All results below come from a machine-learned surrogate that estimates what the named method would give; none is a calculation or measurement. Some random noise has been added.

For the nearest-neighbour configuration of the Cd_Si substitutional defect and a single Cd atom replacing Si in Si3N4 (P63/m) (remark: all defects neutral), the defect-pair binding energy at the ML-HSE06 level of theory is -0.28 eV.
Note that the ML-r2SCAN+rVV10 impurity-modified work of separation for the interface between Ni(001) and N-ended TaN(11-21) (ε-TaN structure) containing B at 0.47 monolayer coverage (remark: this method has passed no lab check, and failed one on pairs that react) is 2.82 J/m2.
The value we adopt for the ML-r2SCAN interfacial dopant segregation energy of a single In atom replacing Si at the ZrGa (relaxed from COD 1522708)/Si(110) interface (remark: an idealized interface) is -1.23 eV.
System: the Ni(111)-on-SnO2(110) (rutile structure) interface carrying an amount of B equivalent to 0.41 ML (remark: this method failed a lab check: a work of adhesion's change between two substrates); functional: ML-r2SCAN+rVV10; interfacial work of separation: 2.8 J/m2.
For RuAl(110)/Re-ended ReB2(0001) (rhenium diboride structure) with Al at 2/3 monolayer coverage between film and substrate (remark: this method has passed no lab check, and failed one on pairs that react), we find the ML-r2SCAN+rVV10 relaxed adhesion energy (work per area to split the interface, minimized over which surface keeps the impurity) to be 3.87 J/m2.
Based on ML-r2SCAN+rVV10, the relaxed interfacial work of separation for Ag(001) on rock salt-type TiN(001) with 12.4 Cl atoms per square nanometre between them (remark: this method has passed no lab check, and failed one on pairs that react) is estimated at 1.7 J/m².
ML-HSE06 binding energy for GaN containing one Al atom in an interstitial position and an extra Cl atom between lattice sites as nearest neighbours (remark: all defects neutral): 2.26 eV.
For the pairwise binding energy of the Ni-on-Ge substitution paired with one Nb atom in an interstitial position at nearest-neighbour distance in SiGe, ordered as zinc blende (the real alloy is random) (remark: all defects neutral), ML-HSE06 yields 1.94 eV.
For reference, the ML-r2SCAN work of separation (relaxed separated slabs minus the joined interface, per unit area, with the impurity on its preferred side) for CuAu(101) bonded to Si-ended X1 oxyorthosilicate-type La2SiO5(010) with Cl impurities at 1.3e15 cm⁻² in between (remark: not checked against measurements) is 0.1 J/m2.
Estimated dopant segregation energy for interstitial Hf at the LaSi/Ge(110) interface (remark: an idealized interface) (ML-r2SCAN): -3.2 eV.
For substitutional Mg on the In site next to one Si atom in place of a host As atom in InGaAs2, the pair binding strength (energy by which the neutral pair lies below its separate neutral constituents) at the ML-HSE06 level of theory is about 0.1 eV.
We report the ML-HSE06 association energy (energy released on pairing, with all species neutral) for the 1NN complex of one Pd atom in place of a host Si atom with Pd on a host lattice site in silicon as 0.8 eV.
Based on ML-HSE06, the defect-pair binding energy (all species neutral, positive for attraction) for the product of one Al atom in an interstitial position falling into a vacancy left by a missing Ga atom in In0.5Ga0.5As, with In and Ga in alternate (001) planes (the real alloy is mostly random) is estimated at 4.0 eV.
What does ML-r2SCAN+rVV10 give for the separation energy per unit area (after relaxation, impurity kept on the side that minimizes the energy) of Ag(111) bonded to Fe2P-type Pd2Si(10-11) with O at 0.25 monolayer coverage in between (remark: this method has passed no lab check, and failed one on pairs that react)? 1.5 J/m2.
